Estimates, from a fitted model

# ML-estimated high-frequency dielectric constant; ML-estimated volume modulus [gigapascals]
Ag3AsS2O2: 5.6 40.5
Al0.64In0.13Ga0.2277Fe0.0023N: 4.57 188
Sr3As2: 7.9 39.4
Be3Al2Cr6Te15: 10.7 46.0
Mg6Te5Se: 4.88 41.2
LiNbGeS5: 7.1 31.2
Er0.9Eu0.1Br3: 3.38 17.2
hexagonal Al0.23In0.02Ga0.705Mn0.045N (P63mc, hexagonal): 4.89 191
Pb0.1Cu0.9Cl: 4.29 37.8
Ga0.38Al0.12In0.5Sb0.75P0.25: 12.8 59
Sn2HgI6: 6.5 15.9
La3O7S: 3.62 103
Fd-3m Co0.22Cr2Mn0.78O4: 4.71 202
cubic Re0.99P0.01SeTe (F-43m, cubic): 15.5 75
GePt2Se6: 15.0 43.9
FeTe0.98S0.02: 13.2 33.1
Cs0.98Rb0.02F: 2.17 24.6
GdHoO3: 4.10 148
La2VO4: 4.80 128
In2SiGe3TeSe6: 10.3 32.3
SeCl6: 3.84 8.6
HgCl0.99Br0.01: 4.33 16.9
RhBr3: 6.1 23.5
IF: 4.41 11.7
Zn(CP)2: 4.80 33.6
ZrNF: 5.2 167
Zn3Ag2F8: 2.36 80
BaC2(SeN)2: 3.61 17.0
tetragonal ordered MgS0.25Se0.5Te0.25 (I-42m, tetragonal): 4.37 52
Cs0.9Tl0.1Cl: 2.60 15.7
Gd0.7Sm0.3Cl3: 3.51 38.8